| compound | method | remark | mass per unit volume [g cm⁻³] |
|---|---|---|---|
| glassy indium-germanium-arsenic (31 at.% In, 35 at.% Ge and 34 at.% As) | ML-r²SCAN+rVV10 | a learned potential made the glass | 5.94 |
| glassy Zn-Ga-Sn-O (cation ratio Zn:Ga:Sn = 63:23:14) | ML-r²SCAN+rVV10 | a learned potential made the glass | 5.70 |
| amorphous Sc68Hf32 oxide | ML-r²SCAN+rVV10 | a learned potential made the glass | 5.90 |
| melt-quenched amorphous copper-zirconium-silicon (47 at.% Cu, 27 at.% Zr and 26 at.% Si) | ML-r2SCAN | a learned potential made the glass | 6.80 |
| glassy Ga-Ge-Zr-O (cation ratio Ga:Ge:Zr = 57:32:11) | ML-r²SCAN+rVV10 | a learned potential made the glass | 4.93 |
| glassy germanium-antimony-selenium-sulfur (15 at.% Ge, 42 at.% Sb, 32 at.% Se and 11 at.% S) | ML-r²SCAN+rVV10 | a learned potential made the glass | 5.10 |
| glassy Hf-Nb-La-O (cation ratio Hf:Nb:La = 66:18:16) | ML-r²SCAN+rVV10 | a learned potential made the glass | 7.97 |
| glassy zirconium-tantalum-silicon-nitrogen (59 at.% Zr, 8 at.% Ta, 6 at.% Si and 27 at.% N) | ML-r2SCAN | a learned potential made the glass | 7.16 |
| glassy Al₂₇.₂Y₆.₉Si₆.₅O₄₉.₉N₉.₅ | ML-r²SCAN+rVV10 | a learned potential made the glass | 3.47 |
| glassy niobium-antimony-selenium (9 at.% Nb, 13 at.% Sb and 78 at.% Se) | ML-r²SCAN+rVV10 | a learned potential made the glass | 4.68 |
| melt-quenched amorphous zirconium-iron-boron (58 at.% Zr, 22 at.% Fe and 20 at.% B) | ML-r2SCAN | a learned potential made the glass | 6.56 |
| amorphous Ag69Zn16Al15 oxide | ML-r²SCAN+rVV10 | a learned potential made the glass | 6.62 |
| glassy lead-gallium-arsenic-selenium (41 at.% Pb, 13 at.% Ga, 29 at.% As and 17 at.% Se) | ML-r²SCAN+rVV10 | a learned potential made the glass | 7.00 |
| glassy Si-P-Ti-Sr-O (cation ratio Si:P:Ti:Sr = 45:23:22:10) | ML-r²SCAN+rVV10 | a learned potential made the glass | 2.80 |
| glassy Hf-Al-Si-O (cation ratio Hf:Al:Si = 46:42:12) | ML-r²SCAN+rVV10 | a learned potential made the glass | 6.37 |
| amorphous Sb33As13S44Te10 | ML-r²SCAN+rVV10 | a learned potential made the glass | 4.43 |
| glassy Ta₂₈.₂Zr₄.₂O₄₄.₆N₂₃ | ML-r²SCAN+rVV10 | a learned potential made the glass | 8.32 |
| glassy Ta/La-doped HfO₂ (12 cation % Ta and 2 cation % La) | ML-r²SCAN+rVV10 | a learned potential made the glass | 9.28 |
| amorphous N79B21 oxynitride with 79% N | ML-r²SCAN+rVV10 | a learned potential made the glass | 3.05 |
| amorphous Ba55Y27B15La3 oxynitride with 32% N | ML-r²SCAN+rVV10 | a learned potential made the glass | 5.11 |
| glassy Al-Sc-Ti-Hf-O (cation ratio Al:Sc:Ti:Hf = 30:24:24:22) | ML-r²SCAN+rVV10 | a learned potential made the glass | 5.15 |
| glassy tin-germanium-selenium (38 at.% Sn, 33 at.% Ge and 29 at.% Se) | ML-r²SCAN+rVV10 | a learned potential made the glass | 5.51 |
| glassy Hf-La-Ti-Zr-O (cation ratio Hf:La:Ti:Zr = 47:23:20:10) | ML-r²SCAN+rVV10 | a learned potential made the glass | 7.24 |
| glassy nickel-chromium-phosphorus-nitrogen (41 at.% Ni, 28 at.% Cr, 8 at.% P and 23 at.% N) | ML-r2SCAN | a learned potential made the glass | 6.71 |
| amorphous B60La40 oxide | ML-r²SCAN+rVV10 | a learned potential made the glass | 4.43 |
| glassy IGTO (In:Sn:Ga = 55:30:15) | ML-r²SCAN+rVV10 | a learned potential made the glass | 6.60 |
| amorphous Si52Mo46Al2 oxide | ML-r²SCAN+rVV10 | a learned potential made the glass | 3.40 |
| glassy Si₂₆.₇B₈Na₃.₄O₅₁.₃N₁₀.₅ | ML-r²SCAN+rVV10 | a learned potential made the glass | 2.28 |
| glassy Ti-Y-O (cation ratio Ti:Y = 64:36) | ML-r²SCAN+rVV10 | a learned potential made the glass | 4.47 |
| amorphous W43Y24Pd19Al14 | ML-r2SCAN | a learned potential made the glass | 10.67 |
| glassy Si-doped CaO (10 cation % Si) | ML-r²SCAN+rVV10 | a learned potential made the glass | 2.92 |
| amorphous Sn20Se70S10 | ML-r²SCAN+rVV10 | a learned potential made the glass | 4.41 |